Output of a DFT surrogate for materials that may not exist:

crystal & space group & theory & negative of the ratio of the real to the imaginary part of the permittivity at 633 nm \\
\hline
Ga$_2$In$_9$Sr$_3$ & Immm & ML-DFT-r2SCAN & 0.4 \\